Machine-learning estimates, not calculations

monoclinic HfO₂, carbon–hydrogen defect pair (Cᵢ–Hᵢ) by surrogate HSE06 hybrid DFT -> pairing energy ((Cᵢ-Hᵢ)[+] from Cᵢ[0] + Hᵢ[+], positive if bound) 0.82 eV
4H-SiC in P6₃mc, aluminum–yttrium defect pair (Al_Si–Y_C) by ML-predicted HSE06 hybrid DFT -> pairing energy ((Al_Si-Y_C)[2-] from Al_Si[-] + Y_C[-], positive if bound) -0.63 eV
GaN, barium–yttrium defect pair (Ba_Ga–Y_Ga) by ML-estimated HSE06 hybrid DFT -> pairing energy ((Ba_Ga-Y_Ga)[+] from Ba_Ga[+] + Y_Ga[0], positive if bound) 0.17 eV
C in Fd-3m, Si on C's site next to Zn on C's site by ML-predicted HSE06 hybrid DFT (remark: shallow levels aren't counted) -> (+/0) thermodynamic transition level below the conduction band edge 5.19 eV
Al₂O₃ in R3̄c, Ruᵢ diffusion, corundum, q = +3 by surrogate HSE06 hybrid DFT -> migration barrier 3.79 eV